Estimates, from a fitted model

Columns: ML-estimated bulk modulus B [GPa]; ML-estimated enthalpy of formation [eV/atom]
Mo3N0.6Ni2Sn0.4: 297 -0.17
copper palladium indium oxide CuPdIn2O4: 152 -1.34
Cu2Os2O7: 182 -0.98
intermetallic Zr3ScFe8: 143 -0.25
NaLaGeO4: 87 -2.76
diniobium carbide: 236 -0.60
V2Cu3P2Se3O16: 41.8 -1.58
CoHS2: 64 -0.41
SiPt3: 242 -0.59
NaScMnCo6O10: 155 -1.78
cesium manganese chloride Cs2Mn3Cl8: 17.5 -1.86
calcium dodecaboride: 194 -0.27
Sr2LiAl4InO10: 105 -3.11
Al0.24Cr0.76Se2H: 41.4 -0.55
GaClO: 31.6 -1.89
europium palladium oxide EuPd3O4: 191 -1.44
SrRu2O4: 166 -1.71
CuS2Cl: 30.0 -0.35
ScI3: 13.9 -1.40
intermetallic Y3Ni6In2: 104 -0.47
neodymium gadolinium tin oxide Nd2Gd4Sn2O13: 156 -3.31
EuCu2GeO4: 94 -1.87
CaV2.8P0.2O8: 70 -2.65
zirconium titanium carbide Zr0.01Ti0.99C0.98: 241 -0.97